# A fitted model's guesses (not simulated directly)

ML-r²SCAN+rVV10 run on Ge0.48Te0.34As0.1Se0.08 glass (remark: a learned potential made the glass) finished: modulus of elasticity in tension = 32 GPa
ML-r2SCAN run on K2AgP (P63/mmc), neutral V_{Ag}, Ag-rich finished: ΔE_f = 0.8 eV